Predictions of a model fitted to DFT for real and hypothetical materials (not first-principles results).

ML-r²SCAN gives Au2Co (I4/mcm, #140) a d(log moment)/d(log volume) of 0.5.
ML-r²SCAN gives Au2GeMoO6 (C2) a d(log moment)/d(log volume) of 0.1.
ML-r²SCAN gives CeMnSbO (P4/nmm) a d(log moment)/d(log volume) of 0.3.
ML-r²SCAN gives Cr4InAlC2 (P-6m2, #187) a d(log moment)/d(log volume) of 2.0.
ML-r²SCAN predicts that AcLaFe2N4 (Pm, #6) has a d(log moment)/d(log volume) of 0.7.
ML-r²SCAN predicts that Ni4Ir3Pt2Rh3 (C2, #5) has a d(log moment)/d(log volume) of 3.7.
ML-r²SCAN gives Ba8IrAu2Zn (I4mm, #107) a d(log moment)/d(log volume) of 0.1.
ML-r²SCAN predicts that HfMg2Ti2V6O18 (P2_1, #4) has a d(log moment)/d(log volume) of 0.2.
ML-r²SCAN gives Na2RuF6 (P-3m1, #164) a d(log moment)/d(log volume) of 0.1.
ML-r²SCAN predicts that CeFe2Al2B (C2/m) has a d(log moment)/d(log volume) of 2.4.
ML-r²SCAN gives ScMn2CuSb2Rh9 (P4/mmm, #123) a d(log moment)/d(log volume) of 0.5.
ML-r²SCAN gives Al2CdRe6Si6 (P6/mmm) a d(log moment)/d(log volume) of 3.7.
ML-r²SCAN gives SbPtCo (P-6, #174) a d(log moment)/d(log volume) of 2.2.
ML-r²SCAN gives MgRe(H3PO4)(HPO4)2 (P-1, #2) a d(log moment)/d(log volume) of 0.0.
ML-r²SCAN gives Ba2TbReO6 (Fm-3m, #225) (remark: 4f moments left out) a d(log moment)/d(log volume) of 0.2.
ML-r²SCAN+U+rVV10 predicts that K2MnCl5 (I4mm) has a d(log moment)/d(log volume) of 0.1.
ML-r²SCAN+U gives Cu5Sc2O2(PO4)4 (C2) a d(log moment)/d(log volume) of 0.1.
ML-r²SCAN gives NiSnSb (Fmmm, #69) a d(log moment)/d(log volume) of 4.9.
ML-r²SCAN predicts that ScCo4Hf4 (P4_2/nmc, #137) has a d(log moment)/d(log volume) of 2.1.
ML-r²SCAN+U predicts that Ni2HfO4 (Pnma, #62) has a d(log moment)/d(log volume) of 0.1.
ML-r²SCAN+U gives CoNi2Te3O9 (P4/mnc) a d(log moment)/d(log volume) of 0.0.
ML-r²SCAN+U gives Mn2TcTi3(PO4)6 (R3, #146) a d(log moment)/d(log volume) of 0.1.
ML-r²SCAN predicts that Ce6In2O (Fm-3m) has a d(log moment)/d(log volume) of 0.8.